formula	theory	remark	result
zinc chloride (010) (Pna2₁)/niobium phosphide (101) (I4₁md) stack	ML-r²SCAN+rVV10	this method failed a lab check	work of separation W_sep 1.20 J m-2
Ba-doped Ru at 650 K	ML-DFT-r2SCAN	-	Gibbs energy of GB segregation -1.91 eV